{"compound": "tetragonal ZnGeP₂ (110) deposited on orthorhombic Bi₂GeO₅ (100)", "method": "ML-r2SCAN+rVV10 with HSE06 band edges", "valence offset (film less substrate) [eV]": 2.36}
{"compound": "cubic Cu₂O (111) deposited on tetragonal RbAgO (110)", "method": "ML-r2SCAN+rVV10 with HSE06 band edges", "valence offset (film less substrate) [eV]": 1.21}
{"compound": "C2/m Ca3V2O8(100) on Pn-3m SiC2N4(100)", "method": "ML-r2SCAN+rVV10 with HSE06 band edges", "valence offset (film less substrate) [eV]": -0.80}
{"compound": "trigonal Ac₂O₃ (0001) deposited on cubic SrO (100)", "method": "ML-r2SCAN+rVV10 with HSE06 band edges", "valence offset (film less substrate) [eV]": -0.12}
{"compound": "tetragonal WO₃ (001) deposited on cubic Bi₄Si₃O₁₂ (110)", "method": "ML-r2SCAN+rVV10 with HSE06 band edges", "valence offset (film less substrate) [eV]": -1.00}
{"compound": "cubic CdF₂ (110) deposited on orthorhombic YCrO₃ (100)", "method": "ML-r2SCAN+rVV10 with HSE06 band edges", "valence offset (film less substrate) [eV]": -3.53}
{"compound": "rhombohedral LiCoO₂ (101̄4) deposited on rhombohedral Bi₂Se₃ (0001)", "method": "ML-r2SCAN+rVV10 with HSE06 band edges", "valence offset (film less substrate) [eV]": -0.66}
{"compound": "cubic InAs (111)A deposited on hexagonal Na₃P (0001)", "method": "ML-r2SCAN+rVV10 with HSE06 band edges", "valence offset (film less substrate) [eV]": 0.55}
{"compound": "rhombohedral Al₂O₃ (0001) deposited on triclinic Bi₄O₇ (010)", "method": "ML-r2SCAN+rVV10 with HSE06 band edges", "valence offset (film less substrate) [eV]": -1.01}
{"compound": "cubic MgS (100) deposited on rhombohedral GeTe (112̄0)", "method": "ML-r2SCAN+rVV10 with HSE06 band edges", "valence offset (film less substrate) [eV]": -1.34}
{"compound": "P42/mnm SnO2(100) on P63/mmc BN(0001)", "method": "ML-r2SCAN+rVV10 with HSE06 band edges", "valence offset (film less substrate) [eV]": -2.32}
{"compound": "cubic MgS (100) deposited on orthorhombic Si₂N₂O (110)", "method": "ML-r2SCAN+rVV10 with HSE06 band edges", "valence offset (film less substrate) [eV]": 0.59}